Within ML-r²SCAN+rVV10, the HfSiTe bilayer (remark: this method failed a lab check) is found to have a reversible work of separation per unit interface area of 0.44 J m⁻².